Approximate values from a learned model for possibly hypothetical materials (not simulated directly):

| crystal | method | remark | density [g/cm³] |
|---|---|---|---|
| amorphous Si70La12Y9Al9 oxide | ML-r²SCAN+rVV10 | a learned potential made the glass | 3.17 |
| S₀.₄₄Ge₀.₃₄Se₀.₂₂ glass | ML-r²SCAN+rVV10 | a learned potential made the glass | 3.21 |